Neural-network predictions for real and hypothetical materials (not calculations):

crystal & space group & system & theory & result \\
\hline
YGeO$_3$ & C2/m, #12 & - & ML-r2SCAN & shear modulus 56 GPa \\
NaCa2OsO6 & P21/c & (110) surface, from the bulk band edges & ML-r2SCAN & ionization potential 4.41 eV \\
SrY(BO3)2 & R-3 & - & ML-r2SCAN & plasma frequency 0.96 eV \\
Li$_2$Y$_2$TeSe$_2$S & R3m, #160 & - & ML-r2SCAN+rVV10 & predicted band gap 1.43 eV \\
CaSnTe$_2$ & C2/m, #12 & - & ML-r2SCAN and r2SCAN+rVV10 & static dielectric constant 62.7 \\
GeNbRhO$_6$ & Pc, #7 & - & ML-r2SCAN, with HSE06's ε∞ & static dielectric constant 20.6 \\
Ba$_6$PdS$_5$ & C2/m, #12 & - & an ML model of an optimally tuned hybrid with spin-orbit coupling & predicted band gap 2.91 eV \\
Mg solute in Al at 450 K & - & - & ML-r2SCAN & free energy of segregation to grain boundaries -0.34 eV \\